Surrogate-model predictions

Calculations on substitutional Lu on the Hf site paired with a C interstitial defect in monoclinic HfO2 in P21/c with surrogate HSE yield a complex binding energy (Lu_Hf′ + C_i′′′ ⇌ (Lu_Hf–C_i)′′′′, positive if bound) of -0.43 eV.
With ML-HSE, we obtain for a Cu interstitial defect paired with a Ni interstitial defect in 4H-SiC in P63mc (remark: shallow levels aren't counted) a (0/−) acceptor level above the valence band of 2.75 eV.
With ML-estimated HSE, we obtain for Li on In's site next to O on P's site in zinc-blende InP in F-43m a complex binding energy (neutral pair from neutral constituents, positive if bound) of 2.19 eV.
Calculations on W on Hf's site next to interstitial Li in HfZrO4 in Pc (an ordered alloy) with surrogate HSE (remark: shallow levels aren't counted) yield a (2+/+) double donor level above the valence band of 3.34 eV.
Calculations on substitutional Sc on the Zr site paired with substitutional Si on the O site in baddeleyite (ZrO2) with surrogate HSE (remark: shallow levels aren't counted) yield a (2−/3−) triple acceptor level above the valence band of 3.64 eV.
With ML-predicted HSE, we obtain for substitutional Ba on the Al site paired with substitutional W on the Al site in alpha-Al2O3 in R-3c a complex binding energy (Ba_Al^{•} + W_Al^{•••} ⇌ (Ba_Al–W_Al)^{••••}, positive if bound) of -0.56 eV.
With estimated HSE, we obtain for Nb on B's site next to Nb on B's site in BN in F-43m (remark: shallow levels aren't counted) a (0/−) acceptor level above the valence band of 4.96 eV.
With ML-estimated HSE, we obtain for a F interstitial defect paired with a K interstitial defect in beta-Ga2O3 a complex binding energy (F_i′ + K_i^{•} ⇌ (F_i–K_i)^{×}, positive if bound) of 0.86 eV.